Properties predicted by machine learning for known or invented materials

Na3Y2ScS6 (space group C2/m) by ML-r²SCAN → electron effective mass m* 0.67 m0
CsSn2IBr4 (space group C2/m) by ML-r2SCAN+rVV10 → electron effective mass m* 0.48 m0
Sr₂BiAlO₅ (space group P2₁, no. 4) by ML-r²SCAN → electron effective mass m* 1.00 m0
Cs₆In₂Sb₃P (space group Pbca, no. 61), carriers: electrons by ML-HSE06 without spin-orbit coupling, over all directions → electron effective mass m* 0.36 m0
Al₅GaTe₆S₂ (space group P1, no. 1) by ML-r²SCAN → electron effective mass m* 0.55 m0
Al₂Te₂H₁₂C₄Cl₃F₃ (space group P1̄, no. 2) by ML-r2SCAN+rVV10 → electron effective mass m* 1.76 m0
MgBe₃Te₂Se₂ (space group P2₁/c, no. 14) by ML-r2SCAN+rVV10 → electron effective mass m* 0.44 m0
Na₆SnMoSe₈ (space group P6₃mc, no. 186) by ML-r²SCAN → electron effective mass m* 1.94 m0
CaIr₂Pt₂W₃O₁₅ (space group P3̄m1, no. 164) by ML-r²SCAN → electron effective mass m* 2.29 m0
Sc₃BO₆ (space group P2₁2₁2, no. 18) by ML-r2SCAN+rVV10 → electron effective mass m* 3.5 m0
P₁₆H₂₈O₂Zr₂Si₄ (space group P1̄, no. 2) by ML-r2SCAN+rVV10 → electron effective mass m* 2.8 m0
Ge₂₁O₆(OH)₁₄Br₁₆ (space group R32, no. 155) by ML-r²SCAN → electron effective mass m* 3.1 m0
YIF4 (space group C2/c) by ML-r²SCAN → electron effective mass m* 1.19 m0
H₁₀C₁₃BrNO₂ (space group P1̄, no. 2) by ML-r2SCAN+rVV10 → electron effective mass m* 6.8 m0
La₇TlReI₃Cl₁₂ (space group R3̄, no. 148) by ML-r2SCAN+rVV10 → electron effective mass m* 7.3 m0
C₆H₁₂MnN₈O₂ (space group C2/c, no. 15) by ML-r2SCAN+rVV10 → electron effective mass m* 7.5 m0
Mg₂₀FeNi₃S₈O₁₆ (space group P1, no. 1) by ML-r2SCAN+U → electron effective mass m* 15.9 m0
KV3O8 (space group P21/m) by ML-r²SCAN → electron effective mass m* 2.9 m0
Ca₃HgMo₄O₁₆ (space group P4/nmm, no. 129), carriers: electrons by ML-HSE06 with spin-orbit coupling where it matters, over all directions → electron effective mass m* 1.53 m0
Ca₂IO₃N (space group P312, no. 149) by ML-r²SCAN → electron effective mass m* 2.60 m0
BaV₂F₁₂ (space group Fd3̄, no. 203) by ML-r²SCAN → electron effective mass m* 23.6 m0
Ca2YWO6 (space group C2/m) by ML-r2SCAN+U → electron effective mass m* 1.12 m0
ZnWO₄ (space group P4₂cm, no. 101) by ML-r²SCAN → electron effective mass m* 1.05 m0
Tb4Dy3Mg2AlFeS15 (space group P3m1) by ML-r²SCAN → electron effective mass m* 4.6 m0
Ag₂SbOF₅ (space group Imm2, no. 44) by ML-r²SCAN → electron effective mass m* 0.53 m0
PtSiO₄ (space group R3̄m, no. 166) by ML-r²SCAN → electron effective mass m* 1.36 m0
Y₂V₆SiWO₂₃ (space group P1, no. 1) by ML-r²SCAN → electron effective mass m* 5.1 m0
Lu2NiMnO6 (space group P21/c) by ML-r2SCAN+U → electron effective mass m* 2.45 m0
Ca₂DyZr₂PaW₆O₂₈ (space group P1̄, no. 2) by ML-r²SCAN → electron effective mass m* 9.6 m0
Cs₂Rb₂V₂S₇ (space group C2/m, no. 12) by ML-r²SCAN → electron effective mass m* 2.9 m0
NaSr3TaMo3O15 (space group P21/m) by ML-r2SCAN+U → electron effective mass m* 6.1 m0
CsSnOF₃ (space group Pbam, no. 55) by ML-r2SCAN+U → electron effective mass m* 0.53 m0